Estimates, from a fitted model

# ML-estimated heat of formation [eV/atom]; ML-estimated Debye temperature [K]
MgRe3Ag3CO15 = -1.47 218
TlSeBr = -0.50 117
Nb2SiO4 = -2.57 530
Sn3Ir (I-42m) = -0.29 250
InGa2 = -0.02 179
InO2 = -1.53 430
Ce4N3 = -1.53 306
GeNi2 = -0.31 339
VAl0.66Cu1.34 = -0.13 394
Tm4N3 = -1.74 374
TiSiWO7 = -2.72 447
KScS2O8 = -2.29 385
Dy3Al3Ga2O12 = -3.36 584
PdCl4 = -0.41 166
RbEuBr3 (Pnma) = -2.26 141
HfAl0.7Zn2.3 = -0.36 330
Mg2O = -1.95 621
Li2V2CuO7 = -2.21 460
Re3Al9Si = -0.36 425
GeCl2 = -0.91 184
Br2O5 = 0.03 222
ErCo10Ti0.8Mo1.2 = -0.12 392
BiS0.2Te0.8I = -0.29 127
Fe3Bi2P2 = -0.19 223
Ca(AgO)2 = -1.41 260
CsPbBr0.71Cl2.29 = -1.61 141
Zr2C = -0.82 397
CsSiNO5 = -1.67 309
Na2CrF6 = -2.90 342
KW3Cl4Br3 = -1.04 123
LiClO3 = -0.78 352
La5In3 = -0.52 170